Surrogate-model predictions

P42/mnm MoO2(001) on P4/nmm InBi(001) by estimated r2SCAN+rVV10 → interface separation energy 1 J m⁻²
hcp Os(0001)/trigonal MgI2(0001) junction by estimated r2SCAN+rVV10 (remark: this method failed a lab check: work of separation) → interface separation energy 0.4 J m⁻²
cubic NaBr(110)/orthorhombic Sr3GeO(100) junction by estimated r2SCAN+rVV10 → interface separation energy 0.5 J m⁻²
tetragonal TiAl3(001)/hexagonal AuSn(10-10) junction by estimated r2SCAN+rVV10 → interface separation energy 2.4 J m⁻²